{"formula": "amorphous Si0.4Ge0.6O2 on GaN", "xc": "ML-r²SCAN with hybrid band edges", "remark": "a learned potential made the glass; this method failed a lab check", "electron barrier [eV]": 1.9}
{"formula": "Ge22Sb25Se15Te38 glass", "xc": "ML-r²SCAN with HSE06's shift", "remark": "a learned potential made the glass; this method failed a lab check", "predicted Tauc gap [eV]": 0.6}
{"formula": "yttrium lutetium cobalt carbide (YLuCoC2)", "sg": "I-4m2", "xc": "ML-r²SCAN", "plasma frequency [eV]": 3.1}
{"formula": "calcium zinc vanadium oxide (CaZn15V16O48)", "sg": "P1", "xc": "ML-r²SCAN+U", "remark": "without LO-TO splitting", "highest zone-center phonon frequency [cm-1]": 825}
{"formula": "Co4Ni6Bi2B3Sb4", "sg": "I4mm", "xc": "ML-r²SCAN", "bulk modulus [GPa]": 106}
{"formula": "CoGa deposited on Ge(110)", "xc": "ML-r²SCAN", "interface energy [J/m²]": 0.8}
{"formula": "La6Y3Te2Se4SI2(0 0 1)", "sg": "P1", "xc": "ML-r²SCAN+rVV10", "surface energy [J/m2]": 0.5}
{"formula": "single-layer GaS/Ag(111) interface", "xc": "ML-r²SCAN+rVV10", "unrelaxed work of separation [J/m²]": 0.4}
{"formula": "tungsten chromium boride (W2CrB2)", "sg": "P4/mbm", "case": "(2 0 1)-oriented surface", "xc": "ML-r²SCAN", "work function [eV]": 4.8}
{"formula": "silver gallium telluride (AgGaTe2)", "sg": "I-42d", "case": "N dopant on a Te site", "xc": "ML-HSE", "remark": "further charges may be stable", "transition level above valence band (0/-1) [eV]": 0.0}
{"formula": "NbNi3 deposited on InP(100)", "xc": "ML-r²SCAN with HSE06 band edges", "remark": "this method failed a lab check", "electron barrier [eV]": 0.4}
{"formula": "GeTi3O8", "sg": "P1", "case": "Ti vacancy", "xc": "ML-HSE", "remark": "further charges may be stable", "transition level above valence band (0/-1) [eV]": 1.7}
{"formula": "amorphous Nd0.6Ga0.4O0.91N0.39 on InGaP2", "xc": "ML-r²SCAN with hybrid band edges", "remark": "a learned potential made the glass; this method failed a lab check; 4f levels left out", "electron barrier [eV]": 1.0}
{"formula": "Li2TmTiIn2Ir2Rh", "sg": "Cm", "xc": "ML-r²SCAN", "formation energy [eV/atom]": -0.7}
{"formula": "HfSiPOxNy glass (Hf:Si:P = 46:45:9, O:N = 50:50)", "xc": "ML-r²SCAN+rVV10", "remark": "a learned potential made the glass", "Young's modulus [GPa]": 149}
{"formula": "amorphous Al47Ti41B12", "xc": "ML-r²SCAN", "remark": "a learned potential made the glass", "density [g/cm³]": 3.7}